Compound	Symmetry	Case	Functional	Remark	Result
Be2WB6	P63/mmc	(10-10) surface	ML-r2SCAN meta-GGA	-	surface energy per unit area 2.28 J/m^2
BaNb(LaO3)2	R-3	-	ML-r2SCAN meta-GGA	-	modulus of rigidity (G) 40.6 GPa
YNiIrGe2	I-4m2	(001) surface	ML-r2SCAN meta-GGA	-	workfunction 2.78 eV
Ga2O3	C2/m	point defect F_O	ML-r2SCAN meta-GGA	further charges may be stable	(0/1-) thermodynamic transition level above the valence band edge 4.19 eV
TiNbRu2	R-3m	-	ML-r2SCAN meta-GGA	-	predicted band gap 0.00 eV
InAlP2	P-4m2	Ge on In's site	an ML model of the study of a defect (r2SCAN, against HSE06's band edges)	further charges may be stable	mid-gap defect formation energy in the most favourable chemical-potential limit 0.33 eV
BaNa3LiBi2	P-1	-	ML-r2SCAN+rVV10	-	effective mass of electrons 0.124 m₀
non-crystalline (B2O3)0.367(Al2O3)0.267(SiO2)0.333(La2O3)0.033	-	-	ML-r2SCAN meta-GGA	a learned potential made the glass	total dielectric constant (electronic + ionic) 5.51
PbSe(100) with a Pt2B(10-10) overlayer	-	-	ML-r2SCAN+rVV10 with HSE06 band edges	this method failed a lab check	φBn 0.00 eV
AgBi2IrO8	Cmmm	-	ML-r2SCAN meta-GGA	-	formation energy per atom -0.76 eV per atom
InNiTeN2O5F5	R3m	-	ML-r2SCAN+rVV10	-	effective mass of electrons 5.7 m₀
non-crystalline (In2O3)0.695(WO3)0.22(SnO2)0.085	-	-	ML-r2SCAN with HSE06's shift	a learned potential made the glass; this method failed a lab check	predicted Tauc gap energy ET 2.89 eV